compound	symmetry	method	ΔH_f [eV per atom]
InFe2VO6	#146	ML-r²SCAN+U	-1.9